Estimated by a model fitted to DFT

Q: What does ML-predicted HSE06 give for an O<sub>i</sub>-Li<sub>i</sub> pair in baddeleyite-type HfO<sub>2</sub> (remark: shallow levels aren't counted)?
A: The E(+1/+2) - E<sub>VBM</sub> is 0.6 eV.

Q: What does ML-predicted HSE06 give for a Li<sub>i</sub>-Sn<sub>Ga</sub> pair in hexagonal GaN (remark: shallow levels aren't counted)?
A: The E(0/+2) - E<sub>VBM</sub> is 3.04 eV.